Output of a DFT surrogate

We ran ML-r2SCAN+rVV10 on La2CaF12 (space group C2, No. 5) (remark: without LO-TO splitting) and found that its highest-frequency Γ mode without LO–TO splitting is 564 1/cm.
We ran ML-r2SCAN on CdAg4Ge2S7 (space group Cc, No. 9) (remark: without LO-TO splitting) and found that its highest-frequency Γ mode without LO–TO splitting is 411 1/cm.
When Pa2MnFe3As2C2N2 (space group P4mm) is calculated with ML-r2SCAN (remark: without LO-TO splitting), the highest-frequency Γ mode without LO–TO splitting is 958 1/cm.
When WSiC2 (space group P6_3/mmc, No. 194) is calculated with ML-r2SCAN (remark: without LO-TO splitting), the highest-frequency Γ mode without LO–TO splitting is 862 1/cm.
When BaCuSb (space group P63/mmc) is calculated with ML-r2SCAN+rVV10 (remark: without LO-TO splitting), the highest-frequency Γ mode without LO–TO splitting is 163 1/cm.
When AuRhMo2Li2Se5 (space group P-1, No. 2) is calculated with ML-r2SCAN+rVV10 (remark: without LO-TO splitting), the highest-frequency Γ mode without LO–TO splitting is 368 1/cm.
When V3YS6F9 (space group P-1, No. 2) is calculated with ML-r2SCAN+rVV10 (remark: without LO-TO splitting), the highest-frequency Γ mode without LO–TO splitting is 669 1/cm.
We ran ML-r2SCAN on Ga2Ca3O6 (space group P2_1/c, No. 14) (remark: without LO-TO splitting) and found that its highest-frequency Γ mode without LO–TO splitting is 750 1/cm.